At the ML-r2SCAN+rVV10 with HSE06 band edges level, N substituting for Te in zinc-blende MgTe (growth conditions giving the lowest defect formation energy) (remark: further charges may be stable) shows a formation energy (charge +1, Fermi level at VBM) of 2.58 eV.
At the ML-r2SCAN+rVV10 with HSE06 band edges level, Cr substituting for Al in Sr3AlSb3 (No. 64) (growth conditions giving the lowest defect formation energy) (remark: further charges may be stable) shows a formation energy (charge +1, Fermi level at VBM) of 0.61 eV.
According to ML-r2SCAN with HSE06 band edges, the Ge vacancy in stannite-type Ag2ZnGeSe4 (growth conditions giving the lowest defect formation energy) (remark: further charges may be stable) has a formation energy (charge +1, Fermi level at VBM) of 2.13 eV.
According to ML-r2SCAN with HSE06 band edges, the Na interstitial in Zn2P2O7 (No. 12) (growth conditions giving the lowest defect formation energy) (remark: further charges may be stable) has a formation energy (charge +1, Fermi level at VBM) of -1.44 eV.
According to ML-r2SCAN with HSE06 band edges, the S vacancy in SnS2 (No. 122) (growth conditions giving the lowest defect formation energy) (remark: further charges may be stable) has a formation energy (charge +1, Fermi level at VBM) of 0.35 eV.
According to ML-r2SCAN with HSE06 band edges, F substituting for O in Mg6GeO8 (No. 225) (growth conditions giving the lowest defect formation energy) (remark: further charges may be stable) has a formation energy (charge +1, Fermi level at VBM) of -2.59 eV.
At the ML-r2SCAN+rVV10 with HSE06 band edges level, O substituting for Cl in Cs4Eu2Ta3Te3Cl17 (No. 13) (growth conditions giving the lowest defect formation energy) (remark: further charges may be stable) shows a formation energy (charge +1, Fermi level at VBM) of 1.18 eV.
According to ML-r2SCAN with HSE06 band edges, N on C's site in Y4C7 (P21/c) (in the growth that favours it most) (remark: further charges may be stable) has a formation energy (charge +1, Fermi level at VBM) of -1.02 eV.
At the ML-r2SCAN with HSE06 band edges level, F substituting for O in NiTeO3 (No. 2) (growth conditions giving the lowest defect formation energy) (remark: further charges may be stable) shows a formation energy (charge +1, Fermi level at VBM) of -1.34 eV.
According to ML-r2SCAN+rVV10 with HSE06 band edges, Se substituting for As in chalcopyrite-ordered Ga2SbAs (growth conditions giving the lowest defect formation energy) (remark: further charges may be stable) has a formation energy (charge +1, Fermi level at VBM) of 0.16 eV.
At the ML-r2SCAN with HSE06 band edges level, Ni substituting for Mg in Mg3BeS4 (No. 121) (growth conditions giving the lowest defect formation energy) (remark: further charges may be stable) shows a formation energy (charge +1, Fermi level at VBM) of -0.35 eV.
At the ML-r2SCAN with HSE06 band edges level, Cr substituting for In in Ag2GaInSe4 (No. 82) (growth conditions giving the lowest defect formation energy) (remark: further charges may be stable) shows a formation energy (charge +1, Fermi level at VBM) of 0.99 eV.
At the ML-r2SCAN+rVV10 with HSE06 band edges level, N substituting for Te in Cd2Ag2GeTe3Se3 (No. 1) (growth conditions giving the lowest defect formation energy) (remark: further charges may be stable) shows a formation energy (charge +1, Fermi level at VBM) of 4.20 eV.
At the ML-r2SCAN with HSE06 band edges level, Se on V's site in K2U2VSe6 (C2/m) (in the growth that favours it most) (remark: further charges may be stable) shows a formation energy (charge +1, Fermi level at VBM) of 1.17 eV.
According to ML-r2SCAN with HSE06 band edges, the H interstitial in GaAlO3 (No. 155) (growth conditions giving the lowest defect formation energy) (remark: further charges may be stable) has a formation energy (charge +1, Fermi level at VBM) of -1.67 eV.
At the ML-r2SCAN+rVV10 with HSE06 band edges level, Rh substituting for Mg in MgHg3Te4 (No. 215) (growth conditions giving the lowest defect formation energy) (remark: further charges may be stable) shows a formation energy (charge +1, Fermi level at VBM) of 1.07 eV.
At the ML-r2SCAN with HSE06 band edges level, Mo on Zr's site in Zr2MoO4(VO4)2 (Pbcn) (in the growth that favours it most) (remark: further charges may be stable) shows a formation energy (charge +1, Fermi level at VBM) of -1.78 eV.
According to ML-r2SCAN with HSE06 band edges, Zr substituting for Ti in K2Ti2MnSn6O19 (No. 1) (growth conditions giving the lowest defect formation energy) (remark: further charges may be stable) has a formation energy (charge +1, Fermi level at VBM) of -0.52 eV.
According to ML-r2SCAN with HSE06 band edges, Mn on Sr's site in Sr4Hf3SnO12 (P-1) (in the growth that favours it most) (remark: further charges may be stable) has a formation energy (charge +1, Fermi level at VBM) of -0.96 eV.
According to ML-r2SCAN with HSE06 band edges, Zr substituting for Y in Y2O2S (No. 164) (growth conditions giving the lowest defect formation energy) (remark: further charges may be stable) has a formation energy (charge +1, Fermi level at VBM) of -2.69 eV.
At the ML-r2SCAN+rVV10 with HSE06 band edges level, Nb substituting for Cd in CdSe (No. 216) (growth conditions giving the lowest defect formation energy) (remark: further charges may be stable) shows a formation energy (charge +1, Fermi level at VBM) of 0.61 eV.
According to ML-r2SCAN with HSE06 band edges, interstitial H in LaCAs (C2/m) (in the growth that favours it most) (remark: further charges may be stable) has a formation energy (charge +1, Fermi level at VBM) of 0.53 eV.
At the ML-r2SCAN+rVV10 with HSE06 band edges level, antisite Se on the W sublattice in W7MoSe16 (No. 187) (growth conditions giving the lowest defect formation energy) (remark: further charges may be stable) shows a formation energy (charge +1, Fermi level at VBM) of 3.09 eV.
According to ML-r2SCAN with HSE06 band edges, Mn substituting for Ga in RuGa2 (No. 70) (growth conditions giving the lowest defect formation energy) (remark: further charges may be stable) has a formation energy (charge +1, Fermi level at VBM) of 0.82 eV.
At the ML-r2SCAN+rVV10 with HSE06 band edges level, a native Ag interstitial in Al5Ag2IrSe8S2 (No. 7) (growth conditions giving the lowest defect formation energy) (remark: further charges may be stable) shows a formation energy (charge +1, Fermi level at VBM) of -0.09 eV.
At the ML-r2SCAN with HSE06 band edges level, Sr substituting for Ag in AgScSe2 (No. 164) (growth conditions giving the lowest defect formation energy) (remark: further charges may be stable) shows a formation energy (charge +1, Fermi level at VBM) of 0.43 eV.
At the ML-r2SCAN with HSE06 band edges level, H substituting for O in In3AlO6 (No. 148) (growth conditions giving the lowest defect formation energy) (remark: further charges may be stable) shows a formation energy (charge +1, Fermi level at VBM) of -1.37 eV.
According to ML-r2SCAN with HSE06 band edges, Tb on Sr's site in SrTiSeO6 (P312) (in the growth that favours it most) (remark: further charges may be stable) has a formation energy (charge +1, Fermi level at VBM) of -1.70 eV.
At the ML-r2SCAN with HSE06 band edges level, Sn vacancy in Ti7SnO16 (P1) (in the growth that favours it most) (remark: further charges may be stable) shows a formation energy (charge +1, Fermi level at VBM) of 4.45 eV.
According to ML-r2SCAN with HSE06 band edges, La on Ca's site in CaPdP2O7 (Imma) (in the growth that favours it most) (remark: further charges may be stable) has a formation energy (charge +1, Fermi level at VBM) of -0.05 eV.
At the ML-r2SCAN with HSE06 band edges level, As substituting for Se in Na2CrZr2Se6 (No. 12) (growth conditions giving the lowest defect formation energy) (remark: further charges may be stable) shows a formation energy (charge +1, Fermi level at VBM) of 1.05 eV.
At the ML-r2SCAN+rVV10 with HSE06 band edges level, antisite Te on the Ba sublattice in Ba4Te3S (No. 25) (growth conditions giving the lowest defect formation energy) (remark: further charges may be stable) shows a formation energy (charge +1, Fermi level at VBM) of 1.36 eV.